Machine-learning estimates, not calculations

estimated r2SCAN+rVV10 run on orthorhombic CaTi2O4(021) on a cubic AuZn(110) substrate finished: W_sep = 2.53 J m-2
estimated r2SCAN+rVV10 run on P4/mcc TaTe4(100) on P3121 GaPO4(10-12) (remark: this method failed a lab check: work of separation) finished: W_sep = 0.42 J m-2
estimated r2SCAN+rVV10 run on tetragonal AgAlSe2(110) on a rhombohedral RbPrSe2(10-11) substrate finished: W_sep = 0.49 J m-2
estimated r2SCAN+rVV10 run on cubic Nb3Al2C(100) on a cubic antiperovskite Na3OCl(100) substrate (remark: this method failed a lab check: work of separation) finished: W_sep = 1.87 J m-2
estimated r2SCAN+rVV10 run on Hf(0001) on top of IrSi(011) (remark: this method has passed no lab check, and failed one on pairs that react) finished: W_sep = 4.4 J m-2
estimated r2SCAN+rVV10 run on I41/amd Sn(110) on R-3m RbDyO2(0001) (remark: this method failed a lab check: work of separation) finished: W_sep = 0.39 J m-2
estimated r2SCAN+rVV10 run on scheelite-type CaZnF4(101) on an orthorhombic SrCO3(001) substrate finished: W_sep = 1.14 J m-2
estimated r2SCAN+rVV10 run on P42/nmc HfO2(001) on C2/c SrGeO3(11-1) finished: W_sep = 1.3 J m-2
estimated r2SCAN+rVV10 run on tetragonal Ni3P(110) on a monoclinic Ga2O3(100) substrate (remark: this method failed a lab check: work of separation) finished: W_sep = 1.06 J m-2
estimated r2SCAN+rVV10 run on I4/mmm Ba4Sb2O(001) on P-3m1 MgCl2(0001) finished: W_sep = 0.18 J m-2
estimated r2SCAN+rVV10 run on orthorhombic AlInN2(110) [wurtzite (10-10)] on a rhombohedral RbNdSe2(10-11) substrate finished: W_sep = 0.74 J m-2
estimated r2SCAN+rVV10 run on hexagonal Ti(0001) on a Cu3Au-type NbIr3(100) substrate finished: W_sep = 6.68 J m-2
estimated r2SCAN+rVV10 run on cubic ZrC(100) on a cubic Si(100) substrate (remark: this method failed a lab check: work of separation) finished: W_sep = 2.18 J m-2
estimated r2SCAN+rVV10 run on cubic ScPd3(110) on a tetragonal ZnGeAs2(110) substrate (remark: this method failed a lab check: work of separation) finished: W_sep = 2.48 J m-2
estimated r2SCAN+rVV10 run on cubic Nb3Sn(110) on a tetragonal Fe2B(001) substrate finished: W_sep = 4.61 J m-2
estimated r2SCAN+rVV10 run on tetragonal Hf3Te2(001) on an orthorhombic Pt2Ge3(100) substrate finished: W_sep = 0.9 J m-2
estimated r2SCAN+rVV10 run on AlB2-type ThNi2(0001) on an antifluorite Ir2P(111) substrate finished: W_sep = 5.27 J m-2
estimated r2SCAN+rVV10 run on hexagonal Cd(10-11) on a tetragonal TaO2(100) substrate finished: W_sep = 0.6 J m-2
estimated r2SCAN+rVV10 run on cubic PrB6(111) on a cubic SrTl(111) substrate finished: W_sep = 1.5 J m-2
estimated r2SCAN+rVV10 run on tetragonal TiAl(001) on a cubic ZnGa2O4(100) substrate (remark: this method failed a lab check: work of separation) finished: W_sep = 4.3 J m-2
estimated r2SCAN+rVV10 run on Pm-3m TiIr3(111) on R-3c NdAlO3(0001) (remark: this method failed a lab check: work of separation) finished: W_sep = 1.65 J m-2
estimated r2SCAN+rVV10 run on Pm-3m ScPt3(111) on Fm-3m Pt(111) finished: W_sep = 4.4 J m-2
estimated r2SCAN+rVV10 run on cubic GaSb(110) on a rhombohedral RbTbSe2(10-14) substrate finished: W_sep = 0.38 J m-2
estimated r2SCAN+rVV10 run on Pm-3m SmRh(111) on Fm-3m TbTe(100) finished: W_sep = 1.66 J m-2